Provenance: each value below was estimated by a machine-learned model emulating the named method, and none was calculated or measured. Some random noise has been added.

ML-predicted HSE06 | a defect pair of substitutional Ag and substitutional Sn in diamond cubic Si (Fd-3m) | binding energy (positive if they attract) (between neutral defects) | about 0.24 eV
Here the complex binding energy for neutral defects (positive = bound) for a N–Cu defect pair (Nᵢ–Cu_In) in InP is given by ML-predicted HSE06 as about 1.4 eV.
When the RuAl(110)/aluminium diboride-type ScB2(10-11) junction incorporating S at a dose of 2.4e14 cm^-2 (remark: not checked against measurements) is treated with ML-predicted r2SCAN, the interfacial work of separation is 1.6 J/m².
If ML-predicted HSE06 is used for Pt at an interstitial site attached to a single As3V defect in diamond cubic Si (Fd-3m) (remark: all defects neutral), the resulting incremental interstitial binding energy is about 3.1 eV.
Within ML-predicted r2SCAN, the interface segregation energy for an interstitial F atom at the plane of contact between LaGe and Ge(110) (remark: an idealized interface) comes to -2.83 eV.
At the ML-predicted HSE06 level, the E_bind (positive = bound) for neutral defects for the Pt_i-Mn_i complex in β-Si3N4 (P6_3/m) is about 1.9 eV.
What does ML-predicted HSE06 give for the binding energy of the complex (neutral defects, energy released on pairing) of a Sc$_{Si}$-Mo$_{i}$ pair in diamond cubic Si (Fd$\bar{3}$m)? 2.1 eV.
ML-predicted r²SCAN+rVV10 film-substrate work of separation (including relaxation, with the impurity remaining on the surface where it is more stable) for the Pt(001)/sinoite-type Si2N2O(110) boundary decorated with 2.0 P atoms per square nanometre (remark: this method failed its lab check): 1.9 J/m².
What does ML-predicted HSE06 give for the pairing energy (energy cost of separating the pair) for neutral defects of Ag on Si's site next to W on Si's site in zinc-blende SiGe (F-43m, an ordered alloy)? 0.40 eV.
System: the complex formed by Hf on the Sc site and C on the O site in C-type Sc₂O₃; functional: ML-predicted HSE06; binding energy (positive if they attract) (between neutral defects): 3.2 eV.
